Calculated results with some random noise added

We ran approximate r2SCAN on interstitial Mn diffusion in SrTiO3 (I4/mcm) (tetragonal, charge +2, unpaired electrons: 3) (remark: If the spin changes on the way, to 5 unpaired electrons, the barrier in r2SCAN in the smaller cell could be as low as 1.53 eV) and found that its migration barrier (in all three dimensions) is 2.08 eV.
When diffusing Ta interstitials in charge state +5 in ZnO (wurtzite) is calculated with approximate HSE06 (remark: In r2SCAN a form with the displaced host atom further from the guest, or the host further rearranged, lies up to 0.8 eV below the lowest compact form), the kinetic barrier to long-range diffusion (within the (0 0 1) plane) is 1.45 eV.
When Ti migration by the interstitial mechanism in BN (F-43m) (zinc-blende, charge +2) is calculated with approximate r2SCAN, the hopping barrier for long-range diffusion (in all three dimensions) is 0.8 eV.
When mobile interstitial Pt, q = 0 in GaN (wurtzite) is calculated with approximate r2SCAN, the migration enthalpy (within the (0 0 1) plane) is 1.05 eV.
We ran approximate HSE06 on Sr_Sn–V_Sn pair, q = -6 in SnO2 (P42/mnm) (rutile) (remark: The guest and the vacancy have formal charges of one sign, so they may repel, and be kept together only by the definition) and found that its migration enthalpy (in all three dimensions) is 2.44 eV.
We ran approximate HSE06 on interstitially diffusing La [+3] in Y2O3 (bixbyite) and found that its migration energy (in all three dimensions) is 1.91 eV.
We ran approximate r2SCAN on interstitial He [0] in rhombohedral LaAlO3 and found that its kinetic barrier to long-range diffusion (in all three dimensions) is 0.71 eV.
We ran approximate r2SCAN on Ni interstitial carrying total charge 0 in InGaAs2 (P-4m2) (ordered zinc-blende) and found that its long-range migration barrier (in all three dimensions) is 0.15 eV.